Learned estimates of DFT results for possibly hypothetical materials:

We ran ML-r2SCAN on CaGa (Cmcm, No. 63) (remark: without LO-TO splitting) and found that its highest zone-center phonon frequency is 209 cm-1.

We ran ML-r2SCAN on BaZnSiS$_4$ (Ama2, No. 40) and found that its mean electron effective mass is 0.6 m_e.